Predictions of a model fitted to DFT for known or invented materials.

an Ag2Ca2Te3(001) slab in P21/c was studied in ML-r2SCAN+rVV10, where its surface energy equals 0.51 J m-2. the NiAl(110)/corundum-structured In2O3(0001) interface was studied in ML-r2SCAN+rVV10 with HSE06 band edges, where its E_c − E_F at the interface equals -0.61 eV.